Estimates for ideal, clean interfaces

According to ML-r2SCAN+rVV10, a film of trigonal thulium oxysulfide (0001) on cubic strontium selenide (100) has a W<sub>sep</sub> of 0.6 J/m^2. At the ML-r2SCAN+rVV10 level, the zirconium (0001)/beryllium aluminate (100) interface (remark: this method failed a lab check: a work of adhesion's change between two substrates) shows a W<sub>sep</sub> of 2.3 J/m^2. According to ML-r2SCAN+rVV10, a film of ReO3-type scandium fluoride (100) on cubic germanium (100) has a W<sub>sep</sub> of 0.9 J/m^2. At the ML-r2SCAN+rVV10 level, a film of tetragonal copper dialuminide (110) on cubic Ni<sub>3</sub>Ge (100) shows a W<sub>sep</sub> of 5 J/m^2. According to ML-r2SCAN+rVV10, Pnnm Ti2Se(110) on P21/m MoTe2(001) has a W<sub>sep</sub> of 1.9 J/m^2. According to ML-r2SCAN+rVV10, a film of orthorhombic copper zinc silicon sulfide (110) on tin selenide (100) [Pnma] has a W<sub>sep</sub> of 0.3 J/m^2. According to ML-r2SCAN+rVV10, a film of cubic TiRu (110) on cubic hafnium oxide (110) (remark: this method failed a lab check: work of separation) has a W<sub>sep</sub> of 2.4 J/m^2. According to ML-r2SCAN+rVV10, the lead (001)/tungsten monoboride (112) interface (remark: this method has passed no lab check, and failed one on pairs that react) has a W<sub>sep</sub> of 1.6 J/m^2. At the ML-r2SCAN+rVV10 level, a film of cubic potassium zinc fluoride (110) on tetragonal copper indium diselenide (110) shows a W<sub>sep</sub> of 0.7 J/m^2. At the ML-r2SCAN+rVV10 level, a film of cubic Cu<sub>3</sub>Au (111) on body-centered cubic molybdenum (110) shows a W<sub>sep</sub> of 3.8 J/m^2. According to ML-r2SCAN+rVV10, a film of orthorhombic hafnium disilicide (001) on face-centered cubic platinum (111) has a W<sub>sep</sub> of 4.9 J/m^2. According to ML-r2SCAN+rVV10, Imm2 Cu2SnTe3(101) on Fm-3m AcH2(111) has a W<sub>sep</sub> of 1.4 J/m^2. According to ML-r2SCAN+rVV10, a film of tetragonal Pt<sub>3</sub>Ge (101) on cubic SrHg (100) has a W<sub>sep</sub> of 2.7 J/m^2. According to ML-r2SCAN+rVV10, R-3m Bi(01-12) on P-62m TaN(11-20) has a W<sub>sep</sub> of 0.7 J/m^2. According to ML-r2SCAN+rVV10, a film of hexagonal yttrium disilicide (11-20) on cubic Ca<sub>3</sub>SnO (110) (remark: this method failed a lab check: work of separation) has a W<sub>sep</sub> of 1 J/m^2. At the ML-r2SCAN+rVV10 level, a film of hexagonal copper(II) sulfide (0001) on orthorhombic Hf<sub>3</sub>AlN (001) shows a W<sub>sep</sub> of 3 J/m^2. According to ML-r2SCAN+rVV10, a film of tetragonal Ti<sub>4</sub>O<sub>5</sub> (101) on tetragonal ditantalum silicide (211) has a W<sub>sep</sub> of 3.7 J/m^2. At the ML-r2SCAN+rVV10 level, a film of tetragonal dimolybdenum nitride (001) on orthorhombic palladium monogermanide (101) shows a W<sub>sep</sub> of 2.8 J/m^2. According to ML-r2SCAN+rVV10, a film of hexagonal ruthenium (10-11) on β-Ta<sub>2</sub>N (0001) has a W<sub>sep</sub> of 6.9 J/m^2. At the ML-r2SCAN+rVV10 level, a film of Cu3Au-type NbIr<sub>3</sub> (100) on CuAu-type NbIr (110) shows a W<sub>sep</sub> of 7.3 J/m^2. At the ML-r2SCAN+rVV10 level, a film of A15 tungsten (100) on orthorhombic scandium monosilicide (001) shows a W<sub>sep</sub> of 4 J/m^2. At the ML-r2SCAN+rVV10 level, a film of hexagonal NbAu<sub>2</sub> (11-20) on hexagonal lanthanum fluoride selenide (10-10) (remark: this method failed a lab check: work of separation) shows a W<sub>sep</sub> of 1 J/m^2. According to ML-r2SCAN+rVV10, a film of trigonal Ti<sub>6</sub>O (0001) on chalcopyrite-type CuPN<sub>2</sub> (100) (remark: this method failed a lab check: work of separation) has a W<sub>sep</sub> of 4.2 J/m^2. At the ML-r2SCAN+rVV10 level, a film of tetragonal VNi<sub>3</sub> (112) on monoclinic Ba<sub>3</sub>P<sub>14</sub> (010) (remark: this method failed a lab check: work of separation) shows a W<sub>sep</sub> of 2.2 J/m^2.